Estimates, from a fitted model

Property summary for Pt2Rh: ML-estimated formation enthalpy, -0.11 eV/atom.

Property summary for Na3SrAl15Te25: ML-estimated formation enthalpy, -0.69 eV/atom.

Property summary for Nd2Te3As4: ML-estimated formation enthalpy, -1.01 eV/atom.

Property summary for Y4Si3O12: ML-estimated formation enthalpy, -3.67 eV/atom.

Property summary for FeF4: ML-estimated formation enthalpy, -2.00 eV/atom.

Property summary for Bi4CdTe7: ML-estimated formation enthalpy, -0.15 eV/atom.

Property summary for NiS6O13: ML-estimated formation enthalpy, -1.22 eV/atom.

Property summary for PdBi2S4O16: ML-estimated formation enthalpy, -1.43 eV/atom.

Property summary for Zr(SO3)2: ML-estimated formation enthalpy, -2.18 eV/atom.

Property summary for KSrBr3: ML-estimated formation enthalpy, -2.34 eV/atom.

Property summary for Al4As2O9: ML-estimated formation enthalpy, -2.72 eV/atom.

Property summary for FeCo2Au: ML-estimated formation enthalpy, 0.01 eV/atom.

Property summary for Sr4P3: ML-estimated formation enthalpy, -0.90 eV/atom.